* amorphous Al0.69Zn0.21Ga0.1O1.4: ML-r2SCAN+rVV10 (remark: a learned potential made the glass) mass density 3.8 g/cm³
* Fm-3m Al(111) on Cmc21 Ag2GeS3(100): ML-r2SCAN+rVV10 with HSE06 band edges (remark: this method failed a lab check) Schottky barrier Φn 0.4 eV